# Surrogate-model predictions (not calculations)

[ML-r2SCAN] Rb3La2B3PbO10 (No. 15): static dielectric constant κ = 14
[an ML model of the study of adsorption in HSE06 (starting from r2SCAN's structures)] Zr4AlAgPd9Pt9(001) (No. 123): ΔE_ads(OH) at the HSE06 level = 0.3 eV